Surrogate-model predictions

formula, symmetry, case, method, remark, result
monoclinic HfO2, -, extra C atom between lattice sites and substitutional In on the Hf site side by side, surrogate HSE06, shallow levels aren't counted, +3/0 ionization level above the VBM 3.13 eV
anatase TiO2, I41/amd, Na_Ti substitution paired with a H atom at an interstitial site, surrogate HSE06, shallow levels aren't counted, +1/0 level relative to the VBM 1.07 eV
CdTe, -, "Mo interstitial with charge +1, zinc-blende", ML-r2SCAN, -, energy barrier for diffusion (excluding formation) 0.76 eV
wurtzite ZnO, P63mc, C on O's site next to Mg on Zn's site, ML-HSE06, shallow levels aren't counted, ε(+4/+2) measured down from the conduction band edge 2.07 eV
4H-SiC, -, C_i interstitial beside Au substituting for Si, estimated HSE06, shallow levels aren't counted, energy of the 0/-1 transition above the valence band top 1.67 eV
monoclinic ZrO2, -, one Ta atom in place of a host Zr atom as a nearest neighbour of the S_O substitutional defect, ML-predicted HSE06, shallow levels aren't counted, E_C − ε(+5/+3) 3.95 eV
"zircon, ZrSiO4", -, interstitially diffusing Fe [+2], ML-estimated HSE06, -, energy barrier for diffusion (excluding formation) 0.62 eV
rutile SnO2, P42/mnm, complex of As replacing a Sn atom and a vacancy on the Sn site, ML-HSE06, shallow levels aren't counted, ε(0/-2) referenced to the valence band edge 1.98 eV